Machine-learning estimates, not calculations

* SiGe, ordered as zinc blende (the real alloy is random), Sn occupying one Ge site as a nearest neighbour of a single K interstitial: ML-HSE06 fixed-charge binding energy (q = +1) 0.11 eV
* sapphire (Al2O3), substitutional phosphorus on the aluminum sublattice next to substitutional sulfur on the oxygen sublattice: ML-predicted HSE06 binding energy for P_Al(-2) + S_O(0) → P_Al–S_O(-2) 1.23 eV
* rutile TiO2, Mn on Ti's site next to a vacancy of O: estimated HSE06 binding energy, neutral complex from neutral partners 1.59 eV
* β-Ga2O3 [C2/m], C_i interstitial next to a F_i interstitial: estimated HSE06 binding energy of the complex formed via C_i(+2) + F_i(0) → C_i–F_i(+2) 0.69 eV
* cubic Sc2O3 [Ia-3], Fe_Sc-Zn_Sc pair: ML-HSE06 neutral-state association energy 0.59 eV
* hafnon, HfSiO4, Zr-on-Si substitution as a nearest neighbour of a single N atom replacing O: estimated HSE06 binding energy (positive if they attract) (Fermi level at the conduction band's bottom) -1.03 eV
* zinc-blende GaSb, Ga_Sb-Re_Ga complex: surrogate HSE06 binding energy, neutral complex from neutral partners 1.52 eV
* litharge-type SnO, 1NN complex of interstitial Li with one Mg atom in place of a host Sn atom: surrogate HSE06 pair binding energy (Mg_Sn(0) + Li_i(+1) → Mg_Sn–Li_i(+1)) 0.17 eV
* 2H-WSe2, Ti on the W sublattice adjacent to the H_i defect: ML-predicted HSE06 complex binding energy with E_F at mid-gap 1.05 eV
* bixbyite In2O3, Cu_i interstitial beside Sr on the In site: ML-estimated HSE06 binding energy associated with Sr_In(-1) + Cu_i(+2) → Sr_In–Cu_i(+1) 1.06 eV
* 3C-GaP, Zr in place of one Ga atom beside substitutional Te on the P sublattice: surrogate HSE06 energy lowering upon pairing, Te_P(+1) + Zr_Ga(-1) → Te_P–Zr_Ga(0) 0.79 eV
* wurtzite BeO [P63mc], Na-on-Be substitution directly beside a single Be vacancy: ML-estimated HSE06 binding energy of the -1 complex 1.58 eV
* HfZrO4 [Pc], N_O-Te_O pair, an ordered alloy: surrogate HSE06 binding energy associated with N_O(-1) + Te_O(+2) → N_O–Te_O(+1) 1.63 eV
* fluorite CaF2, S_F substitutional defect in the first coordination shell of F at an interstitial site: ML-estimated HSE06 energy gain upon S_F(+1) + F_i(-1) → S_F–F_i(0) 2.17 eV
* Si2N2O [Cmc21], single O vacancy and a single Se atom replacing N side by side: surrogate HSE06 binding energy (attraction positive) for Se_N(+1) + v_O(0) → Se_N–v_O(+1) 0.54 eV
* silicon, complex of Ge substituting for Si and a Mn interstitial: surrogate HSE06 E_B (neutral) 0.02 eV
* cuprite Cu2O, S_O substitutional defect directly beside substitutional Lu on the Cu site: surrogate HSE06 pair binding energy for a Fermi level at the conduction band's bottom -0.01 eV
* In0.5Ga0.5As, with In and Ga in alternate (001) planes (the real alloy is mostly random), nearest-neighbor pair of interstitial sodium and a silver atom occupying an indium site: ML-estimated HSE06 binding energy of the pair in charge state 0 0.47 eV
* low quartz (SiO2), beryllium atom occupying a silicon site next to a vacant silicon site: estimated HSE06 association energy for Be_Si(-1) + v_Si(0) → Be_Si–v_Si(-1) 1.82 eV
* diamond, As-on-C substitution immediately neighbouring the Ga-on-C substitution: surrogate HSE06 binding energy (positive if they attract) (As_C(+1) + Ga_C(0) → As_C–Ga_C(+1)) -0.23 eV
* wurtzite GaN, vanadium in an interstitial position complexed with phosphorus at the nitrogen position: ML-HSE06 binding energy (positive if they attract) (P_N(0) + vanadium_i(+3) → P_N–vanadium_i(+3)) 0.43 eV
* wurtzite ZnO, nearest-neighbour configuration of Ta occupying one Zn site and Ag substituting for Zn: estimated HSE06 binding energy in the neutral charge state 2.16 eV
* beta-Si3N4 [P63/m], H atom at an interstitial site beside a Nb atom occupying a Si site: surrogate HSE06 binding energy, neutral complex from neutral partners 2.56 eV
* diamond-cubic Ge, 1NN complex of the Ni_i defect with the Ni interstitial: ML-HSE06 binding energy evaluated at the valence band's top 0.15 eV